# Output of a DFT surrogate for real and hypothetical materials (not first-principles results)

With ML-r2SCAN meta-GGA, we obtain for intermetallic Ni3Pd2Ga3 (P6_3/mcm, hexagonal) a C12 of 149 GPa. With ML-r2SCAN meta-GGA, we obtain for YThCo (Pc) a C12 of 47 GPa. Calculations on intermetallic Fe2ScAl3 (P4/mmm, tetragonal) with ML-r2SCAN meta-GGA yield a C12 of 72 GPa. With ML-r2SCAN meta-GGA, we obtain for intermetallic SrAu3Ti (P2_1/m, monoclinic) a C12 of 67 GPa. With ML-r2SCAN meta-GGA, we obtain for Sm4AlO2P (P-6m2, hexagonal) a C12 of 57 GPa. Calculations on intermetallic Ag2RhPt3Ga4 (P-4m2, tetragonal) with ML-r2SCAN meta-GGA yield a C12 of 131 GPa. Calculations on Tl2PbMgO6 (R3) with ML-r2SCAN meta-GGA yield a C12 of 121 GPa. With ML-r2SCAN meta-GGA, we obtain for Hf2Pt4ZnAl (P-3m1) a C12 of 163 GPa. Calculations on tin silver zinc fluoride (SnAg2ZnF8) (P-1, triclinic) with ML-r2SCAN meta-GGA yield a C12 of 35 GPa. Calculations on intermetallic Ta7Pt (I4/mmm, tetragonal) with ML-r2SCAN meta-GGA yield a C12 of 178 GPa. With ML-r2SCAN+rVV10, we obtain for Ba2SiTe5 (Cm, monoclinic) a C12 of 15 GPa. With ML-r2SCAN meta-GGA, we obtain for lanthanum neodymium thorium selenide (La3Nd3ThSe8) (C2/c, monoclinic) a C12 of 34 GPa. Calculations on intermetallic Li2AuCa (F-43m, cubic) with ML-r2SCAN meta-GGA yield a C12 of 37 GPa. With ML-r2SCAN meta-GGA, we obtain for Zr5SiSb2 (I4/mcm) a C12 of 89 GPa. Calculations on Sr3Ni3(VO4)4 (P1) with ML-r2SCAN+U yield a C12 of 58 GPa. With ML-r2SCAN meta-GGA, we obtain for yttrium zinc fluoride (YZn5F10) (C2/m, monoclinic) a C12 of 50 GPa.